Machine-learning estimates, not calculations

Formula, Functional, Work of interfacial separation [J/m²]
Pnma Cr3C2(101) on Pm-3m VTc(100), ML-r2SCAN+rVV10, 5.33
F-43m TiNiSn(110) on I-42d AgInSe2(110), ML-r2SCAN+rVV10, 1.96